Output of a DFT surrogate

formula  space group  method  electronic contribution to the dielectric constant
BeCr2Se4  Fd-3m, No. 227  ML-r²SCAN  10.0